# Surrogate-model predictions for real and hypothetical materials

When MgB2C2 (P-31m, trigonal) is calculated with ML-r²SCAN, the compression modulus is 164 GPa.
We ran ML-r²SCAN on Y6La5Al (Immm) and found that its compression modulus is 34.2 GPa.
When BaRu2Si2 (Fddd) is calculated with ML-r²SCAN, the compression modulus is 112 GPa.
When SmPdAg (P-62m, hexagonal) is calculated with ML-r²SCAN, the compression modulus is 92 GPa.
When MnGaCoN (C2/m, monoclinic) is calculated with ML-r²SCAN, the compression modulus is 130 GPa.
When Ni5Y6O14 (Pmma, orthorhombic) is calculated with ML-r²SCAN, the compression modulus is 152 GPa.
When Hf4CdZn (Cmmm, orthorhombic) is calculated with ML-r²SCAN, the compression modulus is 110 GPa.
We ran ML-r²SCAN on Er2Al2InBS8 (P63/mmc, hexagonal) and found that its compression modulus is 38.5 GPa.
When Ni2Ag3Pd2 (P-4n2, tetragonal) is calculated with ML-PBEsol, the compression modulus is 158 GPa.
When CaWF5 (P21/c) is calculated with ML-r2SCAN+U, the compression modulus is 45.4 GPa.
When WCrMnAl (F-43m, cubic) is calculated with ML-r²SCAN, the compression modulus is 202 GPa.
We ran ML-r²SCAN on Ti2TaMo2 (R-3m, rhombohedral) and found that its compression modulus is 181 GPa.